Rough figures, taken from calculations and perturbed at random

crystal	symmetry	case	theory	remark	result
orthorhombic YF3	-	As on interstitial sites in charge state -1	approximate r2SCAN	-	migration barrier (in all three dimensions) 0.71 eV
InP	F-43m	C on interstitial sites in charge state 0, zinc-blende, unpaired electrons: 2	approximate r2SCAN	If the spin changes on the way, to 0 unpaired electrons, the barrier in r2SCAN could be as low as 1.05 eV; If the spin changes on the way, to 0 unpaired electrons, the barrier in HSE06 could be as low as 1.12 eV	kinetic barrier to long-range diffusion (in all three dimensions) 1.35 eV